Rough figures, taken from calculations and perturbed at random.

Modelling the Ta(110)/InSb(110) interface (remark: this method failed a lab check: work of separation) with approximate r2SCAN+rVV10, one finds that the work of separation is 2.30 J/m².
Method: approximate r2SCAN; property: segregation energy at the deepest site; structure: Mo with Se in solid solution (750 K); value: about -1.97 eV.
The hole barrier obtained with approximate r2SCAN with HSE06 band edges for a film of TaC on O-terminated diamond(100) (remark: this method failed its lab check) is 2.27 eV.
Approximate r2SCAN+rVV10 with HSE06 band edges hole barrier for Pnnm CuSe2(101) on Pnnm PtO2(110) (remark: this method failed a lab check: a barrier's change between two metals on one substrate): 1.1 eV.
In approximate r2SCAN (VASP, on a learned potential's structure, cutoff ev: 450, mesh ang: 32, semicore: True), the segregation energy per defect associated with a Σ5(210) grain boundary in Mo with its roomy atom taken out and its tight atom taken out is -2.0 eV.
Modelling LaIr2 on InGaP2(001) (remark: this method failed its lab check) with approximate r2SCAN with HSE06 band edges, one finds that the electron barrier is about 0.59 eV.
Density functional theory with approximate r2SCAN puts the energy relative to the main interface site (as an interstitial, in the interior of Ge) for interstitial Li at the Ge/Si(001) interface (1.69×10¹⁴ per cm²) at about 0.1 eV.
As for a Sc(0001) contact to ML Bi2Se3 (remark: the sheet didn't stay whole; this method failed a lab check: a barrier's change between two contacts, against spectra), the electron barrier with approximate r2SCAN+rVV10 with HSE06 band edges comes out at about -0.31 eV.
The approximate r2SCAN with hybrid band edges data give the electron barrier for a-Zr0.8La0.2O1.38N0.35/GaN (remark: a learned potential made the glass; this method failed a lab check: barrier for electrons) as 0.64 eV.
For the scandium–scandium complex (Sc_{Hf}–Sc_{Hf}) in hafnium oxide (Pca21), we find the approximate r2SCAN transition level above valence band (0/-2) to be about 0.5 eV.
Q: What is the approximate HSE06 segregation energy (from the interior of GaAs) for the In0.25Ga0.75As/GaAs(001) heterostructure with an interfacial As atom replaced by Te (1.56×10¹⁴ per cm²)? A: about -0.07 eV.
For monolayer PbI2 on Ir(110) (remark: the sheet didn't stay whole), the unrelaxed work of separation at the approximate r2SCAN+rVV10 level of theory is 0.98 J/m².
For the hole barrier from the lower sheet into the upper for a bilayer with ZrS3 on top of Cu2WS4 (remark: this method failed a lab check: barrier for holes), the approximate r2SCAN+rVV10 with HSE06 band edges value is 0.46 eV.
Next is the fluorine–phosphorus complex (F_{i}–P_{N}) in gallium nitride (remark: F_i can rearrange into a lower defect), where approximate HSE06 puts the binding energy (positive if they attract) (between neutral defects) at about 1.2 eV.
Q: What is the approximate r2SCAN transition level above valence band (+1/0) for a magnesium-vacancy complex (V_{C}–Mg_{C}) in cubic diamond (carbon)? A: about 0.1 eV.
Based on approximate HSE06, the migration barrier (in all three dimensions) for migration of the phosphorus interstitial in tetragonal strontium titanate (I4/mcm, 5+ charge state) is estimated at about 3.01 eV.
